Estimates for ideal, clean interfaces

## P6/mmm BaAg5 (10-10) grown on Fm-3m YP (100)
ML-estimated r2SCAN+rVV10 results
ideal work of separation: 1.11 J m-2

## P63/mmc NbSe2 (0001) grown on I4/mmm TiH2 (101)
ML-estimated r2SCAN+rVV10 results
ideal work of separation: 1.18 J m-2

## Fm-3m ThN(100) on P42/mnm MnF2(100)
ML-estimated r2SCAN+rVV10 results
remark: this method failed a lab check: work of separation
ideal work of separation: 1.7 J m-2

## P63/mmc C (0001) grown on Pnma SnSe (100)
ML-estimated r2SCAN+rVV10 results
remark: this method failed a lab check: work of separation
ideal work of separation: 0.28 J m-2

## Fd-3m LaRh2 (100) grown on P6322 Ni3N (0001)
ML-estimated r2SCAN+rVV10 results
ideal work of separation: 3.37 J m-2

## Pm-3m ScPt3(110) on Im-3m W(110)
ML-estimated r2SCAN+rVV10 results
ideal work of separation: 5.2 J m-2

## P4/mmm Ba2Nb5O9 (001) grown on Pnma Nb2C (201)
ML-estimated r2SCAN+rVV10 results
ideal work of separation: 2.88 J m-2

## P63/mmc Ho (0001) grown on Pm-3m HfRu (100)
ML-estimated r2SCAN+rVV10 results
ideal work of separation: 4.21 J m-2

## Rh (001)/MoO3 (100) interface
ML-estimated r2SCAN+rVV10 results
remark: this method failed a lab check: a work of adhesion's change between two substrates
ideal work of separation: 1.32 J m-2

## Pm-3m YAg (111) grown on P6/mmm NbAu2 (11-20)
ML-estimated r2SCAN+rVV10 results
ideal work of separation: 3.06 J m-2

## Pm-3m SrHg(111) on Fm-3m Ni(100)
ML-estimated r2SCAN+rVV10 results
ideal work of separation: 2.45 J m-2

## P21/c Pt5Se4 (001) grown on Cmcm YSi (111)
ML-estimated r2SCAN+rVV10 results
ideal work of separation: 2.12 J m-2

## Fm-3m SnTe (100) grown on R-3m B6As (10-11)
ML-estimated r2SCAN+rVV10 results
ideal work of separation: 1.41 J m-2

## Ti(0001) on LaGaO3(120) (orthorhombic perovskite structure)
ML-estimated r2SCAN+rVV10 results
remark: this method failed a lab check: a work of adhesion's change between two substrates
ideal work of separation: 3.28 J m-2

## Fm-3m Pb (111) grown on Fm-3m Fe3Al (111)
ML-estimated r2SCAN+rVV10 results
ideal work of separation: 2.17 J m-2

## Fd-3m LaRh2 (110) grown on F-43m CdSe (110)
ML-estimated r2SCAN+rVV10 results
remark: this method failed a lab check: work of separation
ideal work of separation: 1.81 J m-2

## P-6m2 WN (0001) grown on Fm-3m KI (100)
ML-estimated r2SCAN+rVV10 results
remark: this method failed a lab check: work of separation
ideal work of separation: 0.71 J m-2

## Im-3m Ta (110) grown on Fm-3m GdSb (100)
ML-estimated r2SCAN+rVV10 results
ideal work of separation: 2.97 J m-2

## Pm-3m YZn (110) grown on I4/mmm Pt2Si (101)
ML-estimated r2SCAN+rVV10 results
ideal work of separation: 3.37 J m-2

## RuAl (110)/CaO (110) interface
ML-estimated r2SCAN+rVV10 results
remark: this method failed a lab check: a work of adhesion's change between two substrates
ideal work of separation: 1.62 J m-2

## Ia-3 Dy2O3(110) on Pm-3m K3AuO(110)
ML-estimated r2SCAN+rVV10 results
ideal work of separation: 0.92 J m-2

## P4/mmm NbIr (101) grown on Fm-3m CoSi2 (111)
ML-estimated r2SCAN+rVV10 results
ideal work of separation: 4.13 J m-2

## Pm-3m Cu3Au (100) grown on R-3m CaCN2 (01-12)
ML-estimated r2SCAN+rVV10 results
remark: this method failed a lab check: work of separation
ideal work of separation: 0.88 J m-2

## I4/mmm MoSi2 (110) grown on F-43m ZnS (100)
ML-estimated r2SCAN+rVV10 results
remark: this method failed a lab check: work of separation
ideal work of separation: 1.23 J m-2